Surrogate-model predictions

| formula | symmetry | system | functional | remark | result |
|---|---|---|---|---|---|
| A-lanthanum sesquioxide | - | Ge_La-Ti_La complex | surrogate HSE06 | - | association energy for Ge_La^{-} + Ti_La^{+} ⇌ (Ge_La-Ti_La)^{0} (energy released on pairing) 0.47 eV |
| HfSiO4 | I41/amd | N on O's site next to Nb on Si's site | ML-HSE06 | - | association energy for N_O^{0} + Nb_Si^{+} ⇌ (N_O-Nb_Si)^{+} (energy released on pairing) 0.27 eV |
| monoclinic HfO2 | P21/c | Be on Hf's site next to Nb on Hf's site | surrogate HSE06 | - | association energy for neutral pair from neutral constituents (energy released on pairing) 2.86 eV |
| beta-gallium sesquioxide | - | Si_O-Co_i complex | estimated HSE06 | shallow levels aren't counted | transition level (5+/4+) below Ec 2.57 eV |
| CdTe | F-43m | Y migration by the vacancy mechanism, zinc-blende, on Cd's site, paired with a vacancy of Cd, charge -1 | estimated r2SCAN | - | migration barrier 1.29 eV |
| 4H-carborundum | P63mc, no. 186 | La_C-N_C complex | surrogate HSE06 | - | association energy for La_C^{-} + N_C^{+} ⇌ (La_C-N_C)^{0} (energy released on pairing) 1.01 eV |
| beta-trisilicon tetranitride | - | Al_Si-Ta_Si complex | ML-HSE06 | - | association energy for Al_Si^{-} + Ta_Si^{0} ⇌ (Al_Si-Ta_Si)^{-} (energy released on pairing) 0.08 eV |
| zinc monoxide | - | S_O-C_i complex | ML-HSE06 | shallow levels aren't counted | double donor level (2+/+) below Ec 1.29 eV |
| monoclinic zirconium(IV) oxide | - | N_O-Cu_i complex | estimated HSE06 | - | association energy for neutral pair from neutral constituents (energy released on pairing) 3.93 eV |
| theta-Al2O3 | C2/m | vacancy of Al next to interstitial Fe | ML-estimated HSE06 | shallow levels aren't counted | double donor level (2+/+) above Ev 0.8 eV |
| germanium | - | Al_Ge-In_Ge complex | ML-predicted HSE06 | shallow levels aren't counted | acceptor level (0/-) above Ev 0.15 eV |
| tetragonal tin(II) oxide | - | F_O-Be_i complex | ML-HSE06 | - | association energy for F_O^{+} + Be_i^{2+} ⇌ (F_O-Be_i)^{3+} (energy released on pairing) -0.41 eV |
| tetragonal germanium(IV) oxide | - | Fe_i-Li_i complex | estimated HSE06 | shallow levels aren't counted | triple donor level (3+/2+) above Ev 1.7 eV |
| alpha-beryllium monoxide | - | Si_Be-Cu_i complex | ML-estimated HSE06 | - | association energy for Si_Be^{0} + Cu_i^{-} ⇌ (Si_Be-Cu_i)^{-} (energy released on pairing) 2.17 eV |
| aluminium nitride | - | O_N-Sb_Al complex | surrogate HSE06 | - | association energy for neutral pair from neutral constituents (energy released on pairing) 2.04 eV |
| gallium monoarsenide | - | W_i migration, doubly positive | surrogate HSE06 | - | migration barrier 1.28 eV |
| boron monoarsenide | F-43m, no. 216 | Pt_i migration, zinc-blende, net charge 0 | estimated HSE06 | - | migration barrier 1.13 eV |
| zircon (ZrSiO4) | - | In_Si-Cu_i complex | ML-predicted HSE06 | shallow levels aren't counted | double donor level (2+/+) above Ev 0.6 eV |
| tin(IV) oxide | P42/mnm, no. 136 | N_i migration, rutile, triply negative | ML-estimated r2SCAN | - | migration barrier 1.45 eV |
| zinc-blende Si0.5Ge0.5 | - | Al_Si-Ga_Si complex, atomically ordered alloy | ML-HSE06 | - | association energy for Al_Si^{-} + Ga_Si^{-} ⇌ (Al_Si-Ga_Si)^{2-} (energy released on pairing) -0.31 eV |
| cubic diindium trioxide | - | Hf_In-W_In complex | surrogate HSE06 | - | association energy for Hf_In^{+} + W_In^{3+} + e⁻ ⇌ (Hf_In-W_In)^{3+} (energy released on pairing) -0.53 eV |
| gallium mononitride | - | Li_Ga-W_Ga complex | ML-predicted HSE06 | - | association energy for Li_Ga^{-} + W_Ga^{3+} ⇌ (Li_Ga-W_Ga)^{2+} (energy released on pairing) 1.83 eV |
| elemental silicon | - | Cu_i-Si_i complex | ML-HSE06 | - | association energy for Cu_i^{0} + Si_i^{-} ⇌ (Cu_i-Si_i)^{-} (energy released on pairing) 1.59 eV |
| indium monophosphide | - | Mg_In-Sr_In complex | ML-estimated HSE06 | - | association energy for Mg_In^{-} + Sr_In^{+} ⇌ (Mg_In-Sr_In)^{0} (energy released on pairing) 0.44 eV |